Output of a DFT surrogate (not simulated directly):

formula & symmetry & method & K0 [GPa] \\
\hline
Ce6Zn8Si7Pt & P-62m, no. 189 & ML-r2SCAN meta-GGA & 85 \\
Pd6MnTi5 & Cmmm, no. 65 & ML-r2SCAN meta-GGA & 156 \\
Co7Bi2Sb14Pt & Immm, no. 71 & ML-r2SCAN+rVV10 & 108 \\
NbVLi6Te8 & P-4m2, no. 115 & ML-r2SCAN meta-GGA & 10.4 \\
Ru2AlHf2 & Immm, no. 71 & ML-r2SCAN meta-GGA & 174 \\
Y2CuSi2 & C2/m & ML-r2SCAN meta-GGA & 97 \\
BaLaAuTe2Se & R3m & ML-r2SCAN+rVV10 & 44.9 \\
Sc2InSiPt5 & Fm-3m & ML-r2SCAN meta-GGA & 177 \\
WMgNaN3 & C2/m, no. 12 & ML-r2SCAN meta-GGA & 89 \\
OsNi3Co10Al12 & Cmcm, no. 63 & ML-r2SCAN meta-GGA & 187 \\
RhPd5 & C2/m, no. 12 & ML-r2SCAN meta-GGA & 188 \\
ZrTi3Ni12 & Im-3m & ML-r2SCAN meta-GGA & 206 \\
Pd3Mn2 & C2/m, no. 12 & ML-r2SCAN meta-GGA & 147 \\
InAuLi2 & F-43m, no. 216 & ML-r2SCAN meta-GGA & 60 \\
Mg5Sc6Sb & Cmmm, no. 65 & ML-r2SCAN meta-GGA & 56 \\
CuPd3Nb2 & P4/mmm, no. 123 & ML-r2SCAN meta-GGA & 193 \\